Approximate values: calculated results with some random noise added.

For the F_O-Cl_O associate in α-Al2O3 (R-3c), the transition level above valence band (+2/0) at the approximate r2SCAN level of theory is about 6.09 eV.
Approximate PBE0 transition level above valence band (0/-2) for the H_i-Be_Al associate in wurtzite AlN: about 4.65 eV.
The approximate r2SCAN functional places the transition level above valence band (+1/0) for the Ta_Hf-Si_Hf associate in m-HfO2 at 4.3 eV.
As for the C_i-N_Si associate in diamond cubic Si, the transition level above valence band (+1/0) with approximate HSE06 comes out at 0.09 eV.
